These calculated values have been blurred a little, so none is exact.

In approximate DFT (r2SCAN), the unrelaxed work of separation associated with the amorphous Al2O3–HfW interface (remark: a learned potential made the glass) is 3.4 J/m².
Approximate r²SCAN+rVV10 | single-layer WSe2 contacted by W(100) | unrelaxed work of separation | about 1.92 J/m²
The approximate DFT (r2SCAN) value of the unrelaxed work of separation for the amorphous Al2O3–Bi3Mn interface (remark: a learned potential made the glass) is 0.09 J/m².
In this work, the unrelaxed work of separation for single-layer GaS contacted by Ti(10-11) (remark: the sheet didn't stay whole) at the approximate r²SCAN+rVV10 level is about 6.3 J/m².
At the approximate r²SCAN+rVV10 level, the unrelaxed work of separation for single-layer antimonene contacted by Pd(100) is 2.04 J/m².
The unrelaxed work of separation obtained with approximate r²SCAN+rVV10 for single-layer GeS contacted by Mg(0001) is about 0.71 J/m².
Evaluating the unrelaxed work of separation for the amorphous HfO2–CoHf interface (remark: a learned potential made the glass) with approximate DFT (r2SCAN) gives about 3.2 J/m².
The approximate r²SCAN+rVV10 data give the unrelaxed work of separation for single-layer ZrS3 contacted by NiSi2(110) as about 0.09 J/m².
Evaluating the unrelaxed work of separation for the amorphous HfO2–BiOs interface (remark: a learned potential made the glass) with approximate DFT (r2SCAN) gives about 0.10 J/m².
